A fitted model's guesses.

a-Ge₂₇Sb₁₈Te₄₆S₉; an ML model of a learned potential; density (d): 5.43 g/cc
monoclinic As1 Be1 P1 Si1 (Cc, monoclinic), Al_Si defect; ML-r2SCAN with HSE06 band edges (remark: further charges may be stable); acceptor ionization energy (0/-1): 0.04 eV